A fitted model's guesses for real and hypothetical materials (not first-principles results).

ML-r²SCAN shifted to the HSE06 gap gives LaIn3S6 in P21/m a long-wavelength refractive index of 2.73.
ML-r²SCAN gives Pb3BaIBrCl3F3 in P4/nmm a TD of 182 K.